Machine-learning estimates, not calculations

Calculations on Li on Mo's site next to Si on Mo's site in 2H-MoS2 [P63/mmc] with ML-estimated hybrid DFT (HSE06) yield a binding energy E_b (n-type limit, E_F = E_c, positive if bound) of -0.86 eV.

With ML-predicted hybrid DFT (HSE06), we obtain for diffusion of the Mo_In-Va_In complex in bixbyite In2O3 [No. 206] (net charge 0) a migration barrier of 3.2 eV.

Calculations on a selenium–tungsten defect pair (Se_O–W_Hf) in monoclinic HfO2 with ML-estimated hybrid DFT (HSE06) yield a binding energy E_b (neutral defects, positive if bound) of 0.67 eV.

With surrogate hybrid DFT (HSE06), we obtain for Au on Ge's site next to interstitial O in diamond-cubic Ge [Fd-3m] a binding energy E_b (neutral defects, positive if bound) of 0.45 eV.

With ML-hybrid DFT (HSE06), we obtain for a potassium interstitial adjacent to a vanadium interstitial in C [No. 227] (remark: shallow levels aren't counted) a (+2/+1) charge transition level above the VBM of 2.32 eV.

Calculations on a copper–sodium defect pair (Cu_i–Na_i) in α-quartz SiO2 [No. 154] with estimated hybrid DFT (HSE06) yield a binding energy E_b (Cu_i (q = -1) + Na_i (q = -1) → (Cu_i-Na_i) (q = -2), positive if bound) of -0.01 eV.

With surrogate DFT (r2SCAN), we obtain for diffusion of the S_O-Va_O complex in bixbyite Y2O3 [No. 206] (net charge 0) a migration barrier of 2.4 eV.

Calculations on a strontium–copper defect pair (Sr_Si–Cu_i) in Si with ML-predicted hybrid DFT (HSE06) yield a binding energy E_b (Sr_Si (q = 0) + Cu_i (q = +1) → (Sr_Si-Cu_i) (q = +1), positive if bound) of 0.84 eV.

With ML-DFT (r2SCAN), we obtain for tantalum interstitial migration in GaP (singly positive) a migration barrier of 1.61 eV.

Calculations on a barium–titanium defect pair (Ba_Zr–Ti_Zr) in baddeleyite (ZrO2) with ML-predicted hybrid DFT (HSE06) yield a binding energy E_b (Ba_Zr (q = -2) + Ti_Zr (q = 0) → (Ba_Zr-Ti_Zr) (q = -2), positive if bound) of 0.68 eV.

With surrogate hybrid DFT (HSE06), we obtain for a lanthanum–chromium defect pair (La_O–Cr_i) in A-type La2O3 (remark: shallow levels aren't counted) a (+2/+1) charge transition level above the VBM of 3.31 eV.

Calculations on a nickel–tungsten defect pair (Ni_Sc–W_Sc) in bixbyite Sc2O3 with ML-predicted hybrid DFT (HSE06) (remark: shallow levels aren't counted) yield a (−2/−3) charge transition level above the VBM of 5.41 eV.

With estimated hybrid DFT (HSE06), we obtain for an arsenic–lanthanum defect pair (As_O–La_Ga) in monoclinic Ga2O3 (remark: shallow levels aren't counted) a (+3/+1) charge transition level above the VBM of 1.82 eV.

With surrogate hybrid DFT (HSE06), we obtain for a scandium–vacancy defect pair (Sc_Si–Va_Hf) in HfSiO4 [No. 141] (remark: shallow levels aren't counted) a (+1/0) charge transition level above the VBM of 0.98 eV.

With ML-predicted hybrid DFT (HSE06), we obtain for Hf on Al's site next to P on O's site in theta-Al2O3 [C2/m] (remark: shallow levels aren't counted) a (−1/−2) charge transition level above the VBM of 6.13 eV.

Calculations on a hafnium–lithium defect pair (Hf_In–Li_Ga) in InGaZnO4 [No. 10] (ordered mixed crystal) with ML-predicted hybrid DFT (HSE06) yield a binding energy E_b (Hf_In (q = +1) + Li_Ga (q = -2) → (Hf_In-Li_Ga) (q = -1), positive if bound) of 0.81 eV.